Surrogate-model predictions

Q: What does ML-r²SCAN+rVV10 give for tetragonal SrNb4O6(001) on top of cubic CuS2(100)?
A: The work of separation is 1.7 J/m².

Task: estimate the ML-r²SCAN+rVV10 result for cubic V3Si(111) on top of hexagonal MoP(10-11).
Answer: work of separation 4.13 J/m²

Task: estimate the ML-r²SCAN+rVV10 result for TaB(111) (CrB type) covered by Ir(111) (remark: this method has passed no lab check, and failed one on pairs that react).
Answer: work of separation 5.25 J/m²

Task: estimate the ML-r²SCAN+rVV10 result for orthorhombic La3TaO7(110) on top of orthorhombic Ag3PS4(010).
Answer: work of separation 0.95 J/m²